Estimates for ideal, clean interfaces

the Pd3S(001)/aluminum carbide (0001) interface was studied in ML-estimated r²SCAN+rVV10 (remark: this method failed a lab check: work of separation), where its interface separation energy equals 1.79 J/m2.

Within ML-estimated r²SCAN+rVV10, the indium(001)/cubic cadmium selenide (100) interface (remark: this method failed a lab check: work of separation) is found to have an interface separation energy of 0.67 J/m2.

Within ML-estimated r²SCAN+rVV10, the fcc cobalt(100)/cobalt monosilicide (100) interface is found to have an interface separation energy of 3.8 J/m2.

the chromium dioxide (101)/titanium carbide (100) interface was studied in ML-estimated r²SCAN+rVV10, where its interface separation energy equals 2.5 J/m2.